Output of a DFT surrogate for known or invented materials (not simulated directly).

At the ML-DFT-r2SCAN level, NiRuPd [Imm2] shows a first (lowest) plasmon energy of 9.1 eV.

At the ML-DFT-r2SCAN level, La7Y3Zn33Ga3Ni3 [Fm-3m] shows a first (lowest) plasmon energy of 12.8 eV.

According to ML-DFT-r2SCAN, Yb3Pt2Ga9 [Immm] has a first (lowest) plasmon energy of 14.5 eV.

At the ML-DFT-r2SCAN level, BaZnPd8Pt5 [C2] shows a first (lowest) plasmon energy of 16.0 eV.

According to ML-DFT-r2SCAN, YScPt4Zr2 [P-6m2] has a first (lowest) plasmon energy of 12.6 eV.

At the ML-DFT-r2SCAN level, CaCu5V7 [Imm2] shows a first (lowest) plasmon energy of 12.9 eV.

According to ML-DFT-r2SCAN, CoPt4In [Cmmm] has a first (lowest) plasmon energy of 20.4 eV.

According to ML-DFT-r2SCAN, ScPGa4 [Immm] has a first (lowest) plasmon energy of 15.2 eV.